Neural-network predictions for real and hypothetical materials (not simulated directly):

Within ML-r2SCAN+rVV10, BiP16H11O [P21/m] is found to have an electron band mass of 1.20 m0.
Ir8Sn3Zn13EuSm2 [#5] was studied in ML-r2SCAN+rVV10, where its bulk modulus equals 141 GPa.